Ca3Cu2O4Br2 (2L) by ML-r²SCAN+rVV10 (remark: this method failed a lab check) -> work of separation W_sep 0.30 J m⁻²
Ge0.2Ti0.8O2/GaN gate stack by ML-r²SCAN with hybrid band edges (remark: a learned potential made the glass; this method failed a lab check) -> conduction band offset (CBO, Ti0.8Ge0.2O2 minus GaN) 0.9 eV
AgGaTeSe (I212121), O_i defect by an ML model of the study of a defect (r²SCAN+rVV10, against HSE06's band edges) (remark: further charges may be stable) -> energy of formation of the defect with the Fermi energy at the gap centre, in the growth limit that favours it 1.7 eV
KLiZnP2O7 (P21/c), (010) surface by ML-r²SCAN -> E_surf 0.5 J m⁻²